Learned estimates of DFT results for materials that may not exist:

Formula & Space group & Method & mh [m₀] \\
\hline
Sr₂YbSbO₆ & Fm3̄m & ML-r2SCAN & 3.24 \\
SrCrO₃ (strontium chromite) & P2₁/c & ML-r2SCAN & 6.1 \\